Calculated results with some random noise added

When S on O's site next to Ti on Hf's site in monoclinic HfO2 is calculated with approximate HSE06 (remark: S_O–Ti_Hf(+6) may not be converged; the host may rearrange around S_O–Ti_Hf(+6)), the E(+6/+4) − E_VBM is 0.87 eV.